# Properties predicted by machine learning for materials that may not exist (not first-principles results)

At the ML-r2SCAN level, Sc8PtAu2 [C2/m] shows a heat of formation of -0.64 eV/atom.